Surrogate-model predictions for possibly hypothetical materials (not calculations):

* W–diamond(001) interface: ML-DFT (r2SCAN) interface energy 4.42 J/m²
* Sn on SiGe(110): ML-DFT (r2SCAN) interface energy 0.55 J/m²
* Hf3Si2 on Ga2AsSb(001): ML-DFT (r2SCAN) interface energy 0.56 J/m²
* TaRu–4H-SiC(0001) interface: ML-DFT (r2SCAN) interface energy 1.22 J/m²
* RhBi–InAlAs₂(001) interface: ML-DFT (r2SCAN) interface energy 0.59 J/m²
* Y₅Ge₃–ZnS(110) interface: ML-DFT (r2SCAN) interface energy -1.54 J/m²
* ScPt–diamond(111) interface: ML-DFT (r2SCAN) interface energy 2.81 J/m²
* MoNi₄–Si(110) interface: ML-DFT (r2SCAN) interface energy -0.77 J/m²
* ScGa2 on GaSb(110): ML-DFT (r2SCAN) interface energy 0.65 J/m²
* TiH₂–CdZnTe₂(001) interface: ML-DFT (r2SCAN) interface energy 0.90 J/m²
* ScIr–diamond(001) interface: ML-DFT (r2SCAN) interface energy 3.45 J/m²
* ScPt₃–AlP(001) interface: ML-DFT (r2SCAN) interface energy 0.51 J/m²
* LaPt₂–GaN(0001̄) interface: ML-DFT (r2SCAN) interface energy 1.19 J/m²
* Pt₃In–AlAs(001) interface: ML-DFT (r2SCAN) interface energy -0.08 J/m²
* Pd₃P–3C-SiC(110) interface: ML-DFT (r2SCAN) interface energy 1.62 J/m²
* VNi₂Ga–Ga₂AsSb(110) interface: ML-DFT (r2SCAN) interface energy 0.68 J/m²
* Mo3Si on GaSb(001): ML-DFT (r2SCAN) interface energy 1.53 J/m²
* YNi₃–BAs(001) interface: ML-DFT (r2SCAN) interface energy 0.06 J/m²
* Pt₃In–GaAs(001) interface: ML-DFT (r2SCAN) interface energy 0.29 J/m²
* ScSn₂–GaN(0001) interface: ML-DFT (r2SCAN) interface energy 0.29 J/m²
* K on β-Ga2O3(-201): ML-DFT (r2SCAN) interface energy -1.27 J/m²
* Sr5Si3 on InAlP2(110): ML-DFT (r2SCAN) interface energy -0.55 J/m²
* YRh₂–Si(111) interface: ML-DFT (r2SCAN) interface energy -0.93 J/m²
* CaGe–4H-SiC(0001̄) interface: ML-DFT (r2SCAN) interface energy 1.77 J/m²